Calculated results with some random noise added

We ran approximate HSE06 on Zn on Si's site next to interstitial O in diamond cubic Si in Fd-3m and found that its 0/-1 level relative to the VBM is 0.77 eV.